Estimates, from a fitted model

For each compound: ML-estimated bulk modulus [GPa]; ML-estimated Debye temperature [K]; ML-estimated formation energy [eV/atom]; ML-estimated room-temperature thermal conductivity [W/(m K)]; ML-estimated highest phonon frequency [wavenumbers]
Yb2EuCoCu2O8 = 151, 385, -2.41, 3.76, 653
Zr2RhS = 147, 284, -1.26, 9.2, 341
AlAgGe2O6 = 122, 459, -2.05, 2.86, 929
SrS6 [No. 221] = 21.0, 225, -0.67, 1.38, 497
BaMnH9 = 27.2, 346, -0.18, 2.24, 2015
PrV = 53, 182, 0.08, 8.6, 201
KBSi3O8 [No. 2] = 65, 571, -2.99, 2.42, 1316
GaRe2S = 164, 250, -0.26, 14.6, 419
Bi2MoO5 = 58, 276, -1.58, 2.04, 800
PrGa3 = 69, 282, -0.61, 22.1, 219
Rb3Fe3As4O16 = 58, 364, -1.74, 2.98, 947
Tb2AlCoS6 [P21/c] = 81, 321, -1.67, 1.42, 429
Y5As3 = 78, 298, -1.38, 3.29, 225
SeCl4O4 = 8.5, 164, -0.36, 1.23, 977
NaBrF6 = 15.7, 234, -1.42, 1.12, 598
SrMo(SiO3)3 = 103, 519, -2.95, 2.79, 1105